Estimated by a model fitted to DFT

compound	theory	remark	result
LaZn5(10-10) on top of Nb(110)	ML-predicted r²SCAN+rVV10	-	work of interfacial separation 3.08 J/m^2
CuAl2(101) on top of AlNbO4(001)	ML-predicted r²SCAN+rVV10	this method failed a lab check: work of separation	work of interfacial separation 0.83 J/m^2
V3Sn(100) on top of LaH2(111)	ML-predicted r²SCAN+rVV10	-	work of interfacial separation 2 J/m^2
HoTl(110) on top of RbNdSe2(10-14)	ML-predicted r²SCAN+rVV10	this method failed a lab check: work of separation	work of interfacial separation 0.88 J/m^2
AlB2-type YSi2(10-10) on top of ZrRh3(110)	ML-predicted r²SCAN+rVV10	-	work of interfacial separation 4.52 J/m^2
Li(110) on VN(110) (rock salt structure)	ML-predicted r²SCAN+rVV10	this method has passed no lab check, and failed one on pairs that react	work of separation (WoS) 2.48 J/m^2
HfN(100) on top of LaH2(110)	ML-predicted r²SCAN+rVV10	-	work of interfacial separation 1.21 J/m^2
CaSO4(001) on top of BaGeF6(11-20)	ML-predicted r²SCAN+rVV10	-	work of interfacial separation 0.44 J/m^2